Surrogate-model predictions

bixbyite In2O3 in Ia-3, defect pair of an In-on-O antisite defect and Ca substituting for In
functional: estimated HSE06
remark: shallow levels aren't counted
(+2/+4) CTL above the VBM: 1.72 eV